{"compound": "Sr3In2P4", "space_group": "Pnnm", "system": "Mg on In's site", "method": "ML-r²SCAN+rVV10 with HSE06 band edges", "remark": "further charges may be stable", "(0/−) defect level above the top of the valence band [eV]": 0.0}
{"compound": "Cd2Si2As3N", "space_group": "C2", "system": "As vacancy", "method": "ML-HSE06", "remark": "further charges may be stable", "(0/−) defect level above the top of the valence band [eV]": 0.7}
{"compound": "Rb2Ca6Si4O15", "space_group": "P2/c", "system": "Rb-on-Ca antisite", "method": "ML-HSE06", "remark": "further charges may be stable", "(0/−) defect level above the top of the valence band [eV]": 0.7}
{"compound": "scandium tungstate (Sc2W3O12)", "space_group": "Pbcn", "system": "F at the O position", "method": "ML-r²SCAN with HSE06 band edges", "remark": "further charges may be stable", "(0/−) defect level above the top of the valence band [eV]": 5.3}
{"compound": "ordered Ge0.0625Si0.9375C", "space_group": "Pm", "system": "N at the C position", "method": "ML-HSE06", "remark": "further charges may be stable", "(0/−) defect level above the top of the valence band [eV]": 3.1}
{"compound": "Ge2ON2", "space_group": "P-62m", "system": "P at the O position", "method": "ML-r²SCAN with HSE06 band edges", "remark": "further charges may be stable", "(0/−) defect level above the top of the valence band [eV]": 2.9}
{"compound": "InAsS4", "space_group": "I-4", "system": "Cr on In's site", "method": "ML-HSE06", "remark": "further charges may be stable", "(0/−) defect level above the top of the valence band [eV]": 1.7}
{"compound": "ordered Mg0.5Zn1.5TiTe3Se", "space_group": "P-4", "system": "Mg vacancy", "method": "ML-r²SCAN with HSE06 band edges", "remark": "further charges may be stable", "(0/−) defect level above the top of the valence band [eV]": 0.4}
{"compound": "germanium diselenide (GeSe2)", "space_group": "P21/c", "system": "B at the Ge position", "method": "ML-HSE06", "remark": "further charges may be stable", "(0/−) defect level above the top of the valence band [eV]": 0.7}
{"compound": "gallium orthoarsenate (GaAsO4)", "space_group": "P3121", "system": "H interstitial defect", "method": "ML-DD-RSH-CAM", "remark": "further charges may be stable", "(0/−) defect level above the top of the valence band [eV]": 6.8}
{"compound": "C6H4CsNO3", "space_group": "P21/c", "system": "As at the O position", "method": "ML-HSE06", "remark": "further charges may be stable", "(0/−) defect level above the top of the valence band [eV]": 2.6}
{"compound": "PtGeSe", "space_group": "Pca21", "system": "As at the Se position", "method": "ML-r²SCAN with HSE06 band edges", "remark": "further charges may be stable", "(0/−) defect level above the top of the valence band [eV]": 0.0}